Machine-learning estimates, not calculations

Co$_{2}$MnSi(110) on top of GdScO$_{3}$(100) by surrogate r2SCAN+rVV10 (remark: this method failed a lab check: work of separation) -> work of separation 1.63 J/m²
Hf$_{3}$AlN(001) on top of PtSn$_{2}$(110) by surrogate r2SCAN+rVV10 -> work of separation 2.35 J/m²
TiAl(110) on top of MnGa(001) by surrogate r2SCAN+rVV10 -> work of separation 4.15 J/m²
TiAl(101)/ilmenite-structured ZnTiO$_{3}$(0001) interface by surrogate r2SCAN+rVV10 (remark: this method failed a lab check: a work of adhesion's change between two substrates) -> work of separation 1.76 J/m²
TaB$_{2}$(0001) on top of A15 W(111) by surrogate r2SCAN+rVV10 -> work of separation 5.7 J/m²
MoN(10$\bar{1}$0) on top of TiS$_{2}$(0001) by surrogate r2SCAN+rVV10 (remark: this method failed a lab check: work of separation) -> work of separation 1.2 J/m²
TmAu(111) on top of In(110) by surrogate r2SCAN+rVV10 -> work of separation 2.05 J/m²
Pd$_{2}$Si(10$\bar{1}$0) on top of NiMnSb(111) by surrogate r2SCAN+rVV10 -> work of separation 3.37 J/m²
PrB$_{6}$(111) on top of Ti$_{6}$O(0001) by surrogate r2SCAN+rVV10 -> work of separation 3.78 J/m²
MgTe$_{2}$(100) on top of Rb$_{2}$CaH$_{4}$(001) by surrogate r2SCAN+rVV10 -> work of separation 0.22 J/m²
Y(0001)/Ta-ended TaN(0001) (ε-TaN type) interface by surrogate r2SCAN+rVV10 (remark: this method has passed no lab check, and failed one on pairs that react) -> work of separation 4.13 J/m²
KMgH$_{3}$(110) on top of PrScO$_{3}$(100) by surrogate r2SCAN+rVV10 -> work of separation 1.93 J/m²
BiI$_{3}$(01$\bar{1}$2) on top of La$_{2}$O$_{2}$S(01$\bar{1}$1) by surrogate r2SCAN+rVV10 -> work of separation 0.49 J/m²
Sn(100) on top of Hf$_{5}$Al$_{3}$N(10$\bar{1}$0) by surrogate r2SCAN+rVV10 -> work of separation 2.22 J/m²
YGe(111) on top of Bi(01$\bar{1}$2) by surrogate r2SCAN+rVV10 -> work of separation 1.12 J/m²
LaRu$_{2}$(111) on top of Cs$_{2}$PtC$_{2}$(11$\bar{2}$0) by surrogate r2SCAN+rVV10 (remark: this method failed a lab check: work of separation) -> work of separation 1.22 J/m²
Nb$_{3}$Te(110) on top of PdCoO$_{2}$(0001) by surrogate r2SCAN+rVV10 -> work of separation 5.72 J/m²
Cu$_{3}$Au(111)/Zr-ended orthorhombic perovskite-structured SrZrO$_{3}$(101) interface by surrogate r2SCAN+rVV10 (remark: this method failed a lab check: a work of adhesion's change between two substrates) -> work of separation 1.05 J/m²
SrMnO$_{3}$(111) on top of GaGeTe(0001) by surrogate r2SCAN+rVV10 -> work of separation 0.52 J/m²
Ho(10$\bar{1}$1) on top of NaAlF$_{4}$(010) by surrogate r2SCAN+rVV10 (remark: this method failed a lab check: work of separation) -> work of separation 0.52 J/m²
TiSi(210) on top of TaGe$_{2}$(10$\bar{1}$0) by surrogate r2SCAN+rVV10 -> work of separation 2.8 J/m²
PtGe(101) on top of Hf$_{3}$AlN(001) by surrogate r2SCAN+rVV10 -> work of separation 3.27 J/m²
TaP(001) on top of Mg$_{3}$Sb$_{2}$(0001) by surrogate r2SCAN+rVV10 (remark: this method failed a lab check: work of separation) -> work of separation 2.5 J/m²
Mo$_{2}$B(101) on top of ZnSnF$_{6}$(01$\bar{1}$2) by surrogate r2SCAN+rVV10 (remark: this method failed a lab check: work of separation) -> work of separation 1.67 J/m²